About these data: all values are estimated by a machine-learned model of the named method and are neither calculated nor measured. Some random noise has been added.

The work of separation after relaxation that surrogate DFT-r2SCAN assigns to an overlayer of Rh (001) on LiNbO3 (11-20) with 3.7 atoms/nm² of S at the buried interface (remark: not checked against measurements) is 0.1 J m-2.
The surrogate r²SCAN+rVV10 number for the film-substrate work of separation (including relaxation, with the impurity remaining on the surface where it is more stable) of Os (0001) bonded to B-terminated NbB2 (0001) with S at 0.33 monolayer coverage in between (remark: this method has passed no lab check, and failed one on pairs that react) is about 0.3 J m-2.
Here the interfacial work of separation (both surfaces relaxed, impurity retained by the one that binds it more strongly) for Cu (111) on α-cristobalite-structured SiO2 (101) with F at an areal density of 8.6 nm^-2 where the two meet (remark: not checked against measurements) is given by surrogate DFT-r2SCAN as 0.21 J m-2.
The surrogate DFT-r2SCAN functional places the interfacial work of separation (both surfaces relaxed, impurity retained by the one that binds it more strongly) for Cd (0001) deposited over a sheet density of 3.7e14 B atoms per cm² on LiNbO3 (11-20) (remark: not checked against measurements) at about 0.3 J m-2.
As for the Ta (110)/MoSi2 (001) boundary decorated with 10.9 S atoms per square nanometre (remark: this method has passed no lab check, and failed one on pairs that react), the relaxed separation work (lower of the values for leaving the impurity on the film or on the substrate) with surrogate r²SCAN+rVV10 comes out at 1.4 J m-2.
